Compound; Symmetry; System; Method; Remark; Result
Mo₃As₂Te₂; R3m, #160; -; ML-r2SCAN+rVV10; -; ħω_p 1.39 eV
La₂Ni₅Ga₃; Ibam, #72; -; ML-DFT-r2SCAN; -; ΔH_f -0.48 eV per atom
Ti₆Mn₃Nb₆Al₂; F4̄3m, #216; -; ML-r2SCAN, quasi-harmonic to first order; -; α_V/3 at 300 K (r2SCAN) 7.4 ppm/°C
CaF₂; Fm3̄m, #225; La-on-Ca substitution (La(Ca)); ML-r2SCAN with HSE06 band edges; further charges may be stable; trap level E_t − E_v (0/+) 8.31 eV